Estimated by a model fitted to DFT

Formula, Method, Remark, Result
rhombohedral CaCO3(10-14)/perovskite YScO3(110) interface, ML-predicted r2SCAN+rVV10, -, ideal work of separation (W_sep) 1.1 J/m2
Pmmn TaNi3(010) on F-43m InP(110), ML-predicted r2SCAN+rVV10, this method failed a lab check: work of separation, ideal work of separation (W_sep) 3.2 J/m2
fluorite-type PrH2(111)/hexagonal V2AlC(10-10) interface, ML-predicted r2SCAN+rVV10, -, ideal work of separation (W_sep) 1.4 J/m2
rhombohedral RbNdO2(0001)/hexagonal MnTe(0001) interface, ML-predicted r2SCAN+rVV10, -, ideal work of separation (W_sep) 0.4 J/m2
cubic ZrC(100)/hexagonal Sc5Si3(0001) interface, ML-predicted r2SCAN+rVV10, -, ideal work of separation (W_sep) 2 J/m2
rhombohedral BiI3(0001)/rhombohedral TlErS2(0001) interface, ML-predicted r2SCAN+rVV10, -, ideal work of separation (W_sep) 0.2 J/m2
YTaO4(010) covered by Re(0001), ML-predicted r2SCAN+rVV10, this method failed a lab check: a work of adhesion's change between two substrates, separation work 0.8 J/m2
Fm-3m Ir(100) on Ibam SiS2(010), ML-predicted r2SCAN+rVV10, this method failed a lab check: work of separation, ideal work of separation (W_sep) 2.4 J/m2
α-CdP2(100)/antifluorite Na2Te(110) interface, ML-predicted r2SCAN+rVV10, -, ideal work of separation (W_sep) 0.6 J/m2
tetragonal Ti4O5(101)/perovskite Ti3AlC(100) interface, ML-predicted r2SCAN+rVV10, -, ideal work of separation (W_sep) 3.4 J/m2
β′-TaRu(110)/anti-ThCr2Si2-type Gd2BiO2(103) interface, ML-predicted r2SCAN+rVV10, -, ideal work of separation (W_sep) 2.6 J/m2
trigonal Ta2C(0001)/trigonal CaZn2P2(0001) interface, ML-predicted r2SCAN+rVV10, this method failed a lab check: work of separation, ideal work of separation (W_sep) 2.6 J/m2
η′-Cu6Sn5(100)/anti-ThCr2Si2-type La2BiO2(101) interface, ML-predicted r2SCAN+rVV10, -, ideal work of separation (W_sep) 1.2 J/m2
tetragonal BaAu2O4(101)/rhombohedral RbLuO2(0001) interface, ML-predicted r2SCAN+rVV10, -, ideal work of separation (W_sep) 0.7 J/m2
monoclinic HgCdO2(100)/SiC(110) (F-43m) interface, ML-predicted r2SCAN+rVV10, -, ideal work of separation (W_sep) 2.4 J/m2
Ga(010) on LiCl(110) (rock salt structure), ML-predicted r2SCAN+rVV10, this method failed a lab check: a work of adhesion's change between two substrates, separation work 0.3 J/m2
TiAl(101) on Ta2B(101) (CuAl2 structure), ML-predicted r2SCAN+rVV10, "this method has passed no lab check, and failed one on pairs that react", separation work 3.9 J/m2
cubic Ti2C(111)/fcc Rh(110) interface, ML-predicted r2SCAN+rVV10, -, ideal work of separation (W_sep) 6.1 J/m2
cubic InAs(110)/trigonal CuScS2(11-20) interface, ML-predicted r2SCAN+rVV10, -, ideal work of separation (W_sep) 0.6 J/m2
cubic YIr2(110)/tetragonal NbPd3(101) interface, ML-predicted r2SCAN+rVV10, -, ideal work of separation (W_sep) 5.1 J/m2
P6/mmm VB2(10-11) on P-6m2 TaN(10-10), ML-predicted r2SCAN+rVV10, -, ideal work of separation (W_sep) 2.1 J/m2
cubic SrSe(100)/cubic KMgF3(100) interface, ML-predicted r2SCAN+rVV10, -, ideal work of separation (W_sep) 0.5 J/m2
monoclinic Ni3Sn4(001)/B2 ErMg(110) interface, ML-predicted r2SCAN+rVV10, -, ideal work of separation (W_sep) 2.5 J/m2
C15 NdPt2(110)/cubic LaRh2(110) interface, ML-predicted r2SCAN+rVV10, -, ideal work of separation (W_sep) 3.9 J/m2
hexagonal TaS2(0001)/α-Ga(001) interface, ML-predicted r2SCAN+rVV10, -, ideal work of separation (W_sep) 0.8 J/m2
cubic Fe(100)/orthorhombic GdAlO3(100) interface, ML-predicted r2SCAN+rVV10, this method failed a lab check: work of separation, ideal work of separation (W_sep) 1.7 J/m2
hexagonal WB2(0001)/cubic DyH2(111) interface, ML-predicted r2SCAN+rVV10, -, ideal work of separation (W_sep) 3 J/m2
F-43m ZnSe(110) on Fddd RuAl2(001), ML-predicted r2SCAN+rVV10, -, ideal work of separation (W_sep) 1.1 J/m2
cubic Fe(110)/orthorhombic Ca2Ge(100) interface, ML-predicted r2SCAN+rVV10, this method failed a lab check: work of separation, ideal work of separation (W_sep) 1.2 J/m2
P63/mmc Ru(0001) on Pnma GdAlO3(110), ML-predicted r2SCAN+rVV10, this method failed a lab check: work of separation, ideal work of separation (W_sep) 1.4 J/m2
marcasite-type OsSb2(110)/tetragonal TeO2(101) interface, ML-predicted r2SCAN+rVV10, -, ideal work of separation (W_sep) 0.5 J/m2
cubic SrSe(100)/cubic Li3Sb(110) interface, ML-predicted r2SCAN+rVV10, -, ideal work of separation (W_sep) 0.7 J/m2